Learned estimates of DFT results (not first-principles results).

Compound	Symmetry	System	Functional	Remark	Acceptor ionization energy (−/0) [eV]
NOS2Sc3	C2/m	In dopant on a Sc site (InSc)	ML-r2SCAN with HSE06 band edges	further charges may be stable	2.8
yttrium tantalate	C2/c	Cr dopant on a Ta site (CrTa)	ML-r2SCAN with HSE06 band edges	further charges may be stable	2.4
RbKVSeS2	C2/m	K on V's site	ML-HSE06 hybrid DFT	further charges may be stable	1.0
CuS4ScSi	I-4	Cu monovacancy (VCu)	ML-r2SCAN+rVV10 with HSE06 band edges	further charges may be stable	0.4
AgRbSe4	P212121	N dopant on a Se site (NSe)	ML-r2SCAN+rVV10 with HSE06 band edges	further charges may be stable	1.1
CaCl2·6H2O	P321	Se on Cl's site	ML-HSE06 hybrid DFT	further charges may be stable	2.7
BCaN3Sr2	P4/mmm	C dopant on a N site (CN)	ML-r2SCAN with HSE06 band edges	further charges may be stable	0.2
Ag2ZnSiSe4	I-4	Ag vacancy	ML-HSE06 hybrid DFT	further charges may be stable	0.1
BaZnP2O7	P-1	N on O's site	ML-r2SCAN with HSE06 band edges	further charges may be stable	2.4
BiNa2SbSe4	P21/m	Nb dopant on a Na site (NbNa)	ML-r2SCAN+rVV10 with HSE06 band edges	further charges may be stable	1.3
AgCr5S8	Cm	Ag antisite on the Cr site (AgCr)	ML-HSE06 hybrid DFT	further charges may be stable	0.3
gallium(III) selenide	Cc	Se antisite on the Ga site (SeGa)	ML-DD-RSH-CAM	further charges may be stable	0.8